# Predictions of a model fitted to DFT for known or invented materials (not first-principles results)

At the ML-r2SCAN level, SrMnSi2Ge2O10 in P1 shows an average linear thermal expansion coefficient at 300 K of 6.9 ×10⁻⁶ K⁻¹.

At the ML-r²SCAN+rVV10 level, K2V2SnGe2Br10 in R3m shows a formation enthalpy of -1.07 eV atom⁻¹.